Calculated results with some random noise added

[approximate HSE06] α-quartz SiO2, F atom occupying an O site next to a H atom at an interstitial site: thermodynamic charge transition level (+2/0) from the valence band = 3.27 eV
[approximate HSE06] cubic Sc2O3 in Ia-3, N on O's site next to interstitial H (remark: N_O–H_i(+5) may not be converged): location of ε(+5/+3) above the valence band edge = 1.33 eV
[approximate HSE06] monoclinic HfO2 in P21/c, Mg_Hf-Sr_Hf complex (remark: the host may rearrange around Mg_Hf–Sr_Hf(-2); Mg_Hf–Sr_Hf(-4) may not be converged): ε(-2/-4) referenced to the valence band edge = 2.19 eV